{"formula": "SrLaPt10", "sg": "Pmmm", "xc": "ML-DFT (r2SCAN)", "solar absorptance at zero transmittance [%]": 33.5}
{"formula": "RbCuSO5H", "sg": "No. 11", "xc": "ML-r²SCAN+rVV10", "inverse volume compressibility [GPa]": 32}
{"formula": "Mg2PN3", "sg": "No. 36", "case": "O incorporated on the N sublattice (ON), in the growth that favours it most", "xc": "ML-r²SCAN with HSE06 band edges", "remark": "further charges may be stable", "E_form at the VBM (q = 0) [eV]": 2.60}
{"formula": "PuLa3O7", "sg": "No. 7", "xc": "ML-DFT (r2SCAN)", "energy difference between the first and second conduction bands [eV]": 0.03}
{"formula": "Cs2NaScBr6", "sg": "Fm-3m", "xc": "ML-r²SCAN + spin-orbit coupling", "conduction-band spin splitting Δ_c [meV]": 0.0}
{"formula": "IrRh5Mo2", "sg": "No. 38", "xc": "ML-DFT (r2SCAN)", "ω_p,max [eV]": 4.96}
{"formula": "PtNi6Zn", "sg": "No. 123", "xc": "ML-DFT (r2SCAN)", "modulus of elasticity in tension [GPa]": 235}
{"formula": "CaLa2RuC4", "sg": "C2/m", "xc": "ML-DFT (r2SCAN)", "volume-normalized absorption cross section of a small nanosphere in water (400–700 nm) [μm²/μm³]": 18.4}